Estimated by a model fitted to DFT

Pnma HfSi(110) on Fd-3m ZrW2(110) / surrogate r2SCAN+rVV10 / work of separation (WoS) 4.78 J/m2
face-centered cubic gold(110)/orthorhombic YGe(010) / surrogate r2SCAN+rVV10 / work of separation (WoS) 2.84 J/m2
tetragonal thulium oxyiodide (001)/kesterite-type CZTS(100) / surrogate r2SCAN+rVV10 / work of separation (WoS) 0.19 J/m2
cubic sodium chloride (100)/trigonal strontium metaantimonate (10-12) / surrogate r2SCAN+rVV10 / work of separation (WoS) 0.5 J/m2
orthorhombic strontium hafnate (001)/α-CaF2(111) / surrogate r2SCAN+rVV10 / work of separation (WoS) 1.05 J/m2
orthorhombic Pd3Te2(010)/monoclinic InGa3N4(010) [wurtzite (11-20)] / surrogate r2SCAN+rVV10 (remark: this method failed a lab check: work of separation) / work of separation (WoS) 1.51 J/m2
interface between copper(111) and Zr-terminated strontium zirconate (101) / surrogate r2SCAN+rVV10 (remark: this method failed a lab check: a work of adhesion's change between two substrates) / interfacial cleavage energy 1.21 J/m2
Pbca ZnAs(100) on P4/nmm WO3(001) / surrogate r2SCAN+rVV10 / work of separation (WoS) 1.01 J/m2
P-31m Ta2N(10-10) on I4/m Ti5Te4(110) / surrogate r2SCAN+rVV10 / work of separation (WoS) 1.92 J/m2
pyrite-type platinum diarsenide (100)/B1 holmium nitride (100) / surrogate r2SCAN+rVV10 / work of separation (WoS) 1.08 J/m2
Au(111) on AlN(11−20) (wurtzite structure) / surrogate r2SCAN+rVV10 (remark: this method failed its lab check) / interfacial cleavage energy 1.34 J/m2
Pd(111) on VSi2(0001) (C40 structure) / surrogate r2SCAN+rVV10 (remark: this method has passed no lab check, and failed one on pairs that react) / interfacial cleavage energy 4.43 J/m2
Fm-3m Au(110) on R-3m CaCN2(11-20) / surrogate r2SCAN+rVV10 (remark: this method failed a lab check: work of separation) / work of separation (WoS) 0.84 J/m2
orthorhombic strontium zirconate (010)/tetragonal CZTSe(100) / surrogate r2SCAN+rVV10 / work of separation (WoS) 0.51 J/m2
CsCl-type YbPd(111)/3C-Ag(100) / surrogate r2SCAN+rVV10 / work of separation (WoS) 2.43 J/m2
hexagonal ruthenium(0001)/rhombohedral NaHoS2(0001) / surrogate r2SCAN+rVV10 (remark: this method failed a lab check: work of separation) / work of separation (WoS) 0.53 J/m2
orthorhombic osmium diphosphide (010)/cubic lithium chloride (100) / surrogate r2SCAN+rVV10 / work of separation (WoS) 0.31 J/m2
trigonal discandium carbide (0001)/rhombohedral Ca2AsI(0001) / surrogate r2SCAN+rVV10 (remark: this method failed a lab check: work of separation) / work of separation (WoS) 0.71 J/m2
cubic YMg(110)/cubic strontium oxide (100) / surrogate r2SCAN+rVV10 (remark: this method failed a lab check: work of separation) / work of separation (WoS) 1.01 J/m2
tetragonal Ta4N5(001)/B2 SmRh(100) / surrogate r2SCAN+rVV10 / work of separation (WoS) 3.62 J/m2
monoclinic Nb6C5(11-1)/hexagonal magnesium diboride (0001) / surrogate r2SCAN+rVV10 / work of separation (WoS) 4.35 J/m2
interface between gold(001) and dinickel silicide (210) / surrogate r2SCAN+rVV10 (remark: this method has passed no lab check, and failed one on pairs that react) / interfacial cleavage energy 2.89 J/m2
Pm-3m HoTl(100) on I4/mmm Gd2BiO2(001) / surrogate r2SCAN+rVV10 / work of separation (WoS) 2.96 J/m2
tetragonal copper dialuminide (110)/orthorhombic titanium digermanide (111) / surrogate r2SCAN+rVV10 / work of separation (WoS) 1.97 J/m2
Pm-3m RuAl(110) on F-43m AlAs(100) / surrogate r2SCAN+rVV10 (remark: this method failed a lab check: work of separation) / work of separation (WoS) 2.57 J/m2
B1 terbium monotelluride (100)/tetragonal Mn2Au(001) / surrogate r2SCAN+rVV10 / work of separation (WoS) 1.75 J/m2
Cmc21 Bi2GeO5(100) on I41/a SrWO4(001) / surrogate r2SCAN+rVV10 / work of separation (WoS) 1.06 J/m2
P63/mmc Zr3Al3C5(0001) on P6/mmm BaAg5(10-10) / surrogate r2SCAN+rVV10 / work of separation (WoS) 2 J/m2
hexagonal close-packed osmium(10-11)/orthorhombic zinc silicon nitride (010) / surrogate r2SCAN+rVV10 (remark: this method failed a lab check: work of separation) / work of separation (WoS) 3 J/m2
bcc chromium(100)/orthorhombic Ru4Si3(001) / surrogate r2SCAN+rVV10 / work of separation (WoS) 4.1 J/m2
cubic lanthanum(100)/tetragonal yttrium tetraboride (001) / surrogate r2SCAN+rVV10 / work of separation (WoS) 5.07 J/m2
cubic titanium carbide (100)/face-centered cubic lead(111) / surrogate r2SCAN+rVV10 / work of separation (WoS) 1.28 J/m2